# Properties predicted by machine learning for real and hypothetical materials

[ML-r²SCAN+rVV10 with HSE06 band edges] P-3m1 MgCl2(0001) on P21/c LaTaO4(001), fit 2: valence band offset (MgCl₂ relative to LaTaO₄) = -2.10 eV